# A fitted model's guesses for materials that may not exist

ML-r²SCAN+rVV10 with HSE06 band edges predicts that a substitutional N impurity at the S site in rhombohedral MoS2 in R3m (remark: further charges may be stable) has a (0/-) thermodynamic transition level above the valence band edge of 0.10 eV.
ML-HSE06 predicts that S vacancy in MgZnBeS3 in Cc (remark: further charges may be stable) has a (0/-) thermodynamic transition level above the valence band edge of 3.76 eV.
ML-r²SCAN+rVV10 with HSE06 band edges predicts that a substitutional Al impurity at the Ge site in tetragonal AgScGeS4 in I-4 (remark: further charges may be stable) has a (0/-) thermodynamic transition level above the valence band edge of 0.60 eV.
ML-HSE06 predicts that a substitutional Li impurity at the Mg site in monoclinic MgMoO4 in P2/c (remark: further charges may be stable) has a (0/-) thermodynamic transition level above the valence band edge of 0.84 eV.